Estimated by a model fitted to DFT

Formula; Space group; System; Theory; Remark; Result
hexagonal La2O3; -; Y atom occupying a La site beside a C_La substitution; estimated HSE06; -; binding energy of the complex formed via C_La(+1) + Y_La(0) → C_La–Y_La(+1) 0.38 eV
zinc-blende BAs; -; Na on B's site next to Zr on B's site; ML-predicted HSE06; shallow levels aren't counted; transition level above valence band (+1/0) 0.5 eV
α-quartz SiO2; -; single Be atom replacing Si adjacent to the V_O defect; estimated HSE06; -; pair binding energy for a Fermi level at the valence band's top 2.17 eV
ZrSiO4; I41/amd; Li on Si's site next to Zn on Si's site; surrogate HSE06; shallow levels aren't counted; transition level for -4/-5 relative to the VBM 3.37 eV
β-Ga2O3; -; K on Ga's site next to interstitial O; estimated HSE06; shallow levels aren't counted; thermodynamic charge transition level (0/-1) from the valence band 1.52 eV
β-Si3N4; P63/m; Fe on Si's site next to interstitial H; surrogate HSE06; -; pair binding energy at total charge -3 -0.56 eV
zinc-blende ZnS; -; Sc_int, q = +3; ML-predicted HSE06; -; rate-limiting migration barrier 1.42 eV
rutile SnO2; P42/mnm; first-neighbour pair formed by an extra Be atom between lattice sites and the Y-on-Sn substitution; ML-estimated HSE06; shallow levels aren't counted; +2/+1 ionization level above the VBM 0.06 eV
sinoite (Si2N2O); -; F_O-Ga_Si pair; ML-estimated HSE06; -; binding energy (positive if they attract) (F_O(+1) + Ga_Si(-1) → F_O–Ga_Si(0)) 1.64 eV
wurtzite AlN; -; Zr_Al-O_i complex; ML-predicted HSE06; -; binding energy for all-neutral constituents 2.38 eV
GaP; F-43m; vacancy-mediated N diffusion, zinc-blende, on P's site, paired with a vacancy of P, charge +1; ML-predicted r2SCAN; -; kinetic barrier to long-range diffusion 2.68 eV
LiTaO3; -; Te_O-V_O pair, q = 0, rhombohedral; ML-predicted HSE06; -; rate-limiting migration barrier 3.79 eV
rhombohedral LaAlO3; -; Cd on the Al sublattice adjacent to interstitial Ni; ML-estimated HSE06; -; binding energy (positive if they attract) (Cd_Al(0) + Ni_i(+3) → Cd_Al–Ni_i(+3)) 0.91 eV
sapphire (Al2O3); -; single Fe atom replacing Al as a nearest neighbour of a single Al vacancy; surrogate HSE06; -; stabilization energy of the pair in Fe_Al(0) + v_Al(0) → Fe_Al–v_Al(0) 1.02 eV
molybdenite (MoS2); P63/mmc; C_Mo-Nb_Mo pair; surrogate HSE06; shallow levels aren't counted; ε(-2/-3) above the valence band maximum 1.42 eV
polar orthorhombic HfO2; -; P on Hf's site next to a vacancy of O; ML-estimated HSE06; -; neutral complex dissociation energy 1.4 eV
diamond-cubic Ge; Fd-3m; nearest-neighbor pair of a Ge_i interstitial and boron in place of one germanium atom; surrogate HSE06; -; neutral binding energy 1.11 eV
cuprite Cu2O; -; iron substituting for copper beside a beryllium atom occupying a copper site; estimated HSE06; -; binding energy (positive if they attract) (between neutral defects) 0.36 eV
monoclinic ZrO2; P21/c; Be on Zr's site next to La on Zr's site; estimated HSE06; -; binding energy (positive if they attract) (Be_Zr(+1) + La_Zr(0) → Be_Zr–La_Zr(+1)) 1.69 eV
In0.5Ga0.5As, with In and Ga in alternate (001) planes (the real alloy is mostly random); -; Hf atom at an interstitial site [+2]; ML-predicted r2SCAN; -; hopping barrier for long-range diffusion 1.16 eV
zinc-blende InP; F-43m; B_In substitution paired with tin replacing an indium atom; ML-HSE06; -; pair binding energy (B_In(0) + Sn_In(+1) → B_In–Sn_In(+1)) -0.03 eV
InGaZnO4; P2/m; Al on Zn's site next to La on Ga's site, an ordered alloy; ML-HSE06; -; binding energy of the neutral pair 0.1 eV
BN; F-43m; Re migration by the interstitial mechanism, zinc-blende, charge +1; surrogate r2SCAN; -; migration energy 2.46 eV
wurtzite GaN; P63mc; F_N substitutional defect and a single Cu atom replacing Ga on neighbouring sites; estimated HSE06; -; neutral-state association energy 5.72 eV